| formula | method | interface dipole Δ [eV] |
|---|---|---|
| zinc-blende BN(110) on top of wolframite-type InNbO<sub>4</sub>(110) | ML-r2SCAN+rVV10 | 1.4 |
| cubic LaCd(100) on top of tetragonal MnF<sub>2</sub>(100) | ML-r2SCAN+rVV10 | -1.4 |
| tetragonal La<sub>2</sub>O<sub>2</sub>Te(101) on top of tetragonal CsAgO(110) | ML-r2SCAN+rVV10 | 0.9 |
| orthorhombic PtSi(101) on top of t-ZrO<sub>2</sub>(100) | ML-r2SCAN+rVV10 | 2.0 |
| Pnnm In4Te3(010) on Pnma Sb2Se3(101) | ML-r2SCAN+rVV10 | -0.2 |
| hexagonal Zr(0001) on top of hexagonal WSe<sub>2</sub>(0001), coincidence cell 2 | ML-r2SCAN+rVV10 | 0.1 |
| cubic Li<sub>2</sub>Se(110) on top of trigonal CaMg<sub>2</sub>Sb<sub>2</sub>(0001) | ML-r2SCAN+rVV10 | -0.2 |
| delafossite PtCoO<sub>2</sub>(01-12) on top of orthorhombic BaPdS<sub>2</sub>(110) | ML-r2SCAN+rVV10 | 1.8 |